Surrogate-model predictions

sapphire (aluminum(III) oxide), Si<sub>Al</sub>-Si<sub>Al</sub> by estimated HSE06 => association energy (Fermi energy at the conduction band edge, energy cost of separating the pair) 0.21 eV
monoclinic hafnium(IV) oxide (space group P2<sub>1</sub>/c), interstitial ruthenium (Ru<sub>i</sub>) diffusion, singly positive by estimated r2SCAN => migration barrier 3.11 eV
beta-Ga2O3 (space group C2/m), Nb on Ga's site next to Zr on Ga's site by ML-estimated HSE06 => association energy ((Nb<sub>Ga</sub>-Zr<sub>Ga</sub>)<sup>3+</sup> formed from Nb<sub>Ga</sub><sup>2+</sup> + Zr<sub>Ga</sub><sup>+</sup>, energy cost of separating the pair) -0.58 eV
quartz-type germanium(IV) oxide, K<sub>Ge</sub>-F<sub>i</sub> by surrogate HSE06 (remark: shallow levels aren't counted) => (−/2−) defect level above the top of the valence band 2.44 eV
wurtzite gallium mononitride, Be<sub>i</sub>-K<sub>i</sub> by ML-HSE06 => association energy ((Be<sub>i</sub>-K<sub>i</sub>)<sup>3+</sup> formed from Be<sub>i</sub><sup>2+</sup> + K<sub>i</sub><sup>+</sup>, energy cost of separating the pair) -0.72 eV
low quartz (silicon(IV) oxide), Ag<sub>Si</sub>-K<sub>i</sub> by ML-estimated HSE06 (remark: shallow levels aren't counted) => (0/−) defect level above the top of the valence band 2.46 eV
diamond-cubic germanium (space group Fd-3m), interstitial potassium (K<sub>i</sub>) diffusion, singly positive by ML-r2SCAN => migration barrier 1.32 eV
cuprite (red copper oxide), Ca<sub>Cu</sub>-Nb<sub>Cu</sub> by surrogate HSE06 => association energy ((Ca<sub>Cu</sub>-Nb<sub>Cu</sub>)<sup>3+</sup> formed from Ca<sub>Cu</sub><sup>+</sup> + Nb<sub>Cu</sub><sup>2+</sup>, energy cost of separating the pair) -0.68 eV
hexagonal lanthanum sesquioxide, Hf<sub>La</sub>-Na<sub>La</sub> by ML-predicted HSE06 => association energy (neutral pair from neutral constituents, energy cost of separating the pair) 4.12 eV
4H-SiC (space group P63mc), Mg on Si's site next to interstitial Li by ML-predicted HSE06 => association energy ((Mg<sub>Si</sub>-Li<sub>i</sub>)<sup>0</sup> formed from Mg<sub>Si</sub><sup>-</sup> + Li<sub>i</sub><sup>+</sup>, energy cost of separating the pair) 1.16 eV
monoclinic zirconium(IV) oxide, Al<sub>Zr</sub>-Na<sub>Zr</sub> by surrogate HSE06 => association energy (neutral pair from neutral constituents, energy cost of separating the pair) 1.87 eV
anatase titanium(IV) oxide (space group I4<sub>1</sub>/amd), manganese–vacancy pair moving on the titanium sublattice, singly negative by ML-HSE06 => migration barrier 2.45 eV
c-boron nitride, Be<sub>B</sub>-Mo<sub>B</sub> by ML-HSE06 (remark: shallow levels aren't counted) => (−/2−) defect level below the bottom of the conduction band 0.04 eV
fluorite-type calcium difluoride (space group Fm-3m), tantalum–vacancy pair moving on the calcium sublattice, doubly negative by estimated r2SCAN => migration barrier 2.25 eV
rhombohedral yttrium oxide fluoride (space group R-3m), interstitial hafnium (Hf<sub>i</sub>) diffusion, doubly positive by ML-predicted HSE06 => migration barrier 1.89 eV
bixbyite diindium trioxide (space group Ia-3), C<sub>O</sub>-Co<sub>i</sub> by ML-HSE06 (remark: shallow levels aren't counted) => (7+/6+) defect level below the bottom of the conduction band 1.74 eV
wurtzite AlN (space group P63mc), C on Al's site next to a vacancy of N by ML-estimated HSE06 (remark: shallow levels aren't counted) => (0/−) defect level above the top of the valence band 4.34 eV
zincblende gallium monoarsenide, In<sub>Ga</sub>-Ni<sub>Ga</sub> by ML-estimated HSE06 (remark: shallow levels aren't counted) => (0/−) defect level above the top of the valence band 0.19 eV
elemental silicon-I, Ga<sub>Si</sub>-Ta<sub>Si</sub> by ML-HSE06 => association energy (Fermi energy at mid-gap, energy cost of separating the pair) 0.74 eV
SnO2 (space group P42/mnm), Co migration by the interstitial mechanism, rutile, charge +1 by surrogate HSE06 => migration barrier 0.41 eV
magnesium monoxide (space group Fm-3m), Sn<sub>Mg</sub>-Y<sub>Mg</sub> by ML-estimated HSE06 => association energy (neutral pair from neutral constituents, energy cost of separating the pair) 0.79 eV
ZB indium monophosphide, C<sub>P</sub>-Ca<sub>In</sub> by ML-predicted HSE06 => association energy (Fermi energy at the conduction band edge, energy cost of separating the pair) -0.31 eV
zincblende SiGe, B<sub>Ge</sub>-Li<sub>i</sub>, ordered alloy phase by ML-estimated HSE06 => association energy (Fermi energy at the valence band edge, energy cost of separating the pair) 0.3 eV
zincblende zinc telluride (space group F-43m), interstitial gallium (Ga<sub>i</sub>) diffusion, singly positive by ML-predicted HSE06 => migration barrier 1 eV
sinoite (disilicon dinitride oxide), Mo<sub>Si</sub>-Zr<sub>Si</sub> by ML-HSE06 => association energy (Fermi energy at the valence band edge, energy cost of separating the pair) 0.3 eV
CuAu-I ordered GaInAs<sub>2</sub> (space group P-4m2), N<sub>As</sub>-N<sub>As</sub>, ordered alloy phase by ML-estimated HSE06 => association energy (neutral pair from neutral constituents, energy cost of separating the pair) -0.19 eV
indium gallium zinc oxide (space group P2/m), Ca<sub>Zn</sub>-Fe<sub>In</sub>, ordered alloy phase by ML-predicted HSE06 (remark: shallow levels aren't counted) => (0/−) defect level above the top of the valence band 2.6 eV
zircon-type hafnium(IV) silicate, Mg<sub>Hf</sub>-Mo<sub>Si</sub> by ML-predicted HSE06 (remark: shallow levels aren't counted) => (0/−) defect level above the top of the valence band 3.79 eV
ZrSiO4 (space group I41/amd), F on O's site next to interstitial Ni by estimated HSE06 => association energy (Fermi energy at mid-gap, energy cost of separating the pair) 0.04 eV
cubic zinc monoselenide, As<sub>Zn</sub>-P<sub>Se</sub> by estimated HSE06 => association energy (Fermi energy at the valence band edge, energy cost of separating the pair) 0.53 eV